Machine-learning estimates, not calculations

crystal, space group, case, theory, remark, result
HfO2, Pca21, Re on Hf's site next to Ta on Hf's site, ML-predicted HSE06, shallow levels aren't counted, charge-state transition level (−2/−3) under the CBM 0.83 eV
AlN, -, N–Co defect pair (Nᵢ–Coᵢ), ML-HSE06, -, binding energy for (Coᵢ–Nᵢ)⁺¹ formed from Coᵢ⁺¹ + Nᵢ⁰ (energy cost of separating the pair) 1.42 eV
zinc-blende CdTe, F-43m, Ca on Cd's site next to Mo on Cd's site, ML-estimated HSE06, shallow levels aren't counted, charge-state transition level (+1/0) referenced to the VBM 0.77 eV
GaN, -, Cu–C defect pair (Cu_Ga–C_N), ML-predicted HSE06, -, binding energy for (C_N–Cu_Ga)⁺⁴ formed from C_N⁺³ + Cu_Ga⁰ + h⁺ (energy cost of separating the pair) 4.31 eV
GaAs, -, Ti–Ga defect pair (Ti_Ga–Ga_As), ML-predicted HSE06, -, binding energy for E_F = E_v + E_g/2 (energy cost of separating the pair) 1.03 eV
4H-SiC, -, vacancy–Mo defect pair (V_C–Mo_C), ML-HSE06, shallow levels aren't counted, charge-state transition level (+1/0) referenced to the VBM 1.69 eV
Si, -, Si–Cr defect pair (Siᵢ–Crᵢ), ML-HSE06, shallow levels aren't counted, charge-state transition level (+2/+1) under the CBM 1.07 eV
baddeleyite (ZrO₂), -, vacancy–Ag defect pair (V_O–Ag_Zr), ML-estimated HSE06, shallow levels aren't counted, charge-state transition level (+1/0) referenced to the VBM 1.29 eV
monoclinic Ga₂O₃, -, Nb–N defect pair (Nb_Ga–N_O), surrogate HSE06, -, binding energy for (N_O–Nb_Ga)⁰ formed from N_O⁻¹ + Nb_Ga⁺¹ (energy cost of separating the pair) 0.65 eV
hafnon (HfSiO₄), -, Ti–Cd defect pair (Ti_Hf–Cd_Hf), ML-predicted HSE06, -, binding energy for (Cd_Hf–Ti_Hf)⁻¹ formed from Cd_Hf⁻¹ + Ti_Hf⁰ (energy cost of separating the pair) 0.24 eV
GaP, -, "migration of the Ru interstitial, +4 charge state", ML-r²SCAN, -, migration barrier 1.78 eV
hexagonal La₂O₃, #164, Cu–Si defect pair (Cuᵢ–Si_La), surrogate HSE06, shallow levels aren't counted, charge-state transition level (+4/+3) referenced to the VBM 0.54 eV
ZnO, -, Ni–As defect pair (Ni_Zn–As_O), ML-estimated HSE06, shallow levels aren't counted, charge-state transition level (+2/+1) referenced to the VBM 0.48 eV
2H-MoS2, P63/mmc, Be on Mo's site next to W on Mo's site, ML-estimated HSE06, -, binding energy for (Be_Mo–W_Mo)⁰ formed from Be_Mo⁰ + W_Mo⁰ (energy cost of separating the pair) -0.03 eV
tetragonal SrTiO₃, #140, complex formed by the vanadium interstitial and a substitutional In impurity at the Sr site, surrogate HSE06, -, binding energy for neutral pair from neutral constituents (energy cost of separating the pair) 0.61 eV
SnO2, P42/mnm, "W migration by the interstitial mechanism, rutile, charge +2", ML-predicted HSE06, -, migration barrier 1.53 eV
alpha-quartz SiO₂, -, N–Li defect pair (Nᵢ–Liᵢ), surrogate HSE06, shallow levels aren't counted, charge-state transition level (+1/0) referenced to the VBM 2.41 eV
sapphire (Al₂O₃), -, Y–Nb defect pair (Y_Al–Nb_Al), ML-HSE06, -, binding energy for (Nb_Al–Y_Al)⁻¹ formed from Nb_Al⁻¹ + Y_Al⁰ (energy cost of separating the pair) 0.52 eV
wurtzite BeO, -, "migration of the In interstitial, +1 charge state", ML-r²SCAN, -, migration barrier 1.06 eV
sinoite (Si₂N₂O), -, Mg–C defect pair (Mg_Si–C_N), ML-predicted HSE06, shallow levels aren't counted, charge-state transition level (+1/0) referenced to the VBM 1.15 eV
C, Fd-3m, "Li migration by the vacancy mechanism, diamond-cubic, on C's site, paired with a vacancy of C, charge +1", surrogate HSE06, -, migration barrier 6.69 eV
bixbyite In2O3, Ia-3, Mo on In's site next to interstitial Co, estimated HSE06, shallow levels aren't counted, charge-state transition level (+3/+2) referenced to the VBM 1.81 eV
HfZrO4, Pc, "P on Zr's site next to Ta on Hf's site, an ordered alloy", ML-estimated HSE06, -, binding energy for Fermi level at the host's own trapped hole's level (energy cost of separating the pair) 0.17 eV
β-Si₃N₄, -, Si–In defect pair (Si_N–In_Si), ML-predicted HSE06, -, binding energy for (In_Si–Si_N)⁻² formed from In_Si⁻¹ + Si_N⁻¹ (energy cost of separating the pair) -0.49 eV
MgO, -, "diffusion of Mg-site P via Mg vacancies, +1 charge state", ML-estimated r²SCAN, -, migration barrier 3.08 eV
CuAu-I ordered InGaAs2, P-4m2, "W on In's site next to interstitial K, an ordered alloy", ML-estimated HSE06, -, binding energy for E_F = E_v + E_g/2 (energy cost of separating the pair) -0.15 eV
InP, -, "diffusion of In-site Al via In vacancies, -3 charge state", ML-predicted r²SCAN, -, migration barrier 2.19 eV